{"compound": "BMgZrOx glass (B:Mg:Zr = 61:21:18)", "method": "ML-r2SCAN with HSE06's shift", "remark": "a learned potential made the glass; this method failed a lab check", "predicted Eg (Tauc) [eV]": 5.84}
{"compound": "amorphous As26Ge33Te30Se11", "method": "ML-r2SCAN with HSE06's shift", "remark": "a learned potential made the glass; this method failed a lab check", "predicted Eg (Tauc) [eV]": 0.60}
{"compound": "Si-Al-O-N glass (cation ratio Si:Al = 62:38, N/(N+O) = 0.28)", "method": "ML-r2SCAN with HSE06's shift", "remark": "a learned potential made the glass; this method failed a lab check", "predicted Eg (Tauc) [eV]": 5.56}
{"compound": "amorphous Sn16Se84", "method": "ML-r2SCAN with HSE06's shift", "remark": "a learned potential made the glass; this method failed a lab check", "predicted Eg (Tauc) [eV]": 1.31}
{"compound": "Ge–Sb–Se–S glass (24 at.% Ge, 9 at.% Sb, 12 at.% Se and 55 at.% S)", "method": "ML-r2SCAN with HSE06's shift", "remark": "a learned potential made the glass; this method failed a lab check", "predicted Eg (Tauc) [eV]": 2.22}
{"compound": "Ge–Sb–S glass (16 at.% Ge, 13 at.% Sb and 71 at.% S)", "method": "ML-r2SCAN with HSE06's shift", "remark": "a learned potential made the glass; this method failed a lab check", "predicted Eg (Tauc) [eV]": 2.14}
{"compound": "amorphous Al45Ti29Si26 oxide", "method": "ML-r2SCAN with HSE06's shift", "remark": "a learned potential made the glass; this method failed a lab check", "predicted Eg (Tauc) [eV]": 4.42}
{"compound": "Hf-Si-Zr-O-N glass (cation ratio Hf:Si:Zr = 79:11:10, N/(N+O) = 0.19)", "method": "ML-r2SCAN with HSE06's shift", "remark": "a learned potential made the glass; this method failed a lab check", "predicted Eg (Tauc) [eV]": 4.04}
{"compound": "AlNbSiOx glass (Al:Nb:Si = 49:30:21)", "method": "ML-r2SCAN with HSE06's shift", "remark": "a learned potential made the glass; this method failed a lab check", "predicted Eg (Tauc) [eV]": 4.52}
{"compound": "SiBAlMgOx glass (Si:B:Al:Mg = 74:17:5:4)", "method": "ML-r2SCAN with HSE06's shift", "remark": "a learned potential made the glass; this method failed a lab check", "predicted Eg (Tauc) [eV]": 7.62}
{"compound": "Hf-Al-O-N glass (cation ratio Hf:Al = 93:7, N/(N+O) = 0.45)", "method": "ML-r2SCAN with HSE06's shift", "remark": "a learned potential made the glass; this method failed a lab check", "predicted Eg (Tauc) [eV]": 3.35}
{"compound": "P–Se–S glass (5 at.% P, 38 at.% Se and 57 at.% S)", "method": "ML-r2SCAN with HSE06's shift", "remark": "a learned potential made the glass; this method failed a lab check", "predicted Eg (Tauc) [eV]": 1.97}
{"compound": "amorphous Zn36B35Al29 oxide", "method": "ML-r2SCAN with HSE06's shift", "remark": "a learned potential made the glass; this method failed a lab check", "predicted Eg (Tauc) [eV]": 4.42}
{"compound": "non-crystalline Ta–Sb (95 at.% Ta and 5 at.% Sb)", "method": "ML-r2SCAN with HSE06's shift", "remark": "a learned potential made the glass; this method failed a lab check", "predicted Eg (Tauc) [eV]": 2.78}
{"compound": "Ag–Ge–Te glass (49 at.% Ag, 46 at.% Ge and 5 at.% Te)", "method": "ML-r2SCAN with HSE06's shift", "remark": "a learned potential made the glass; this method failed a lab check", "predicted Eg (Tauc) [eV]": 0.75}
{"compound": "YNbTiOx glass (Y:Nb:Ti = 44:43:13)", "method": "ML-r2SCAN with HSE06's shift", "remark": "a learned potential made the glass; this method failed a lab check", "predicted Eg (Tauc) [eV]": 4.40}
{"compound": "amorphous Hf81Cu19 oxide", "method": "ML-r2SCAN with HSE06's shift", "remark": "a learned potential made the glass; this method failed a lab check", "predicted Eg (Tauc) [eV]": 4.39}
{"compound": "P-B-O-N glass (cation ratio P:B = 70:30, N/(N+O) = 0.38)", "method": "ML-r2SCAN with HSE06's shift", "remark": "a learned potential made the glass; this method failed a lab check", "predicted Eg (Tauc) [eV]": 5.50}
{"compound": "As–Te–Se glass (19 at.% As, 8 at.% Te and 73 at.% Se)", "method": "ML-r2SCAN with HSE06's shift", "remark": "a learned potential made the glass; this method failed a lab check", "predicted Eg (Tauc) [eV]": 1.29}
{"compound": "PSiBaOx glass (P:Si:Ba = 65:26:9)", "method": "ML-r2SCAN with HSE06's shift", "remark": "a learned potential made the glass; this method failed a lab check", "predicted Eg (Tauc) [eV]": 7.36}
{"compound": "Ge–Te–Se glass (18 at.% Ge, 73 at.% Te and 9 at.% Se)", "method": "ML-r2SCAN with HSE06's shift", "remark": "a learned potential made the glass; this method failed a lab check", "predicted Eg (Tauc) [eV]": 0.67}
{"compound": "ZrMgOx glass (Zr:Mg = 55:45)", "method": "ML-r2SCAN with HSE06's shift", "remark": "a learned potential made the glass; this method failed a lab check", "predicted Eg (Tauc) [eV]": 5.31}
{"compound": "TaGeLaSiOx glass (Ta:Ge:La:Si = 49:25:15:11)", "method": "ML-r2SCAN with HSE06's shift", "remark": "a learned potential made the glass; this method failed a lab check", "predicted Eg (Tauc) [eV]": 5.03}
{"compound": "Si-W-O-N glass (cation ratio Si:W = 55:45, N/(N+O) = 0.5)", "method": "ML-r2SCAN with HSE06's shift", "remark": "a learned potential made the glass; this method failed a lab check", "predicted Eg (Tauc) [eV]": 3.28}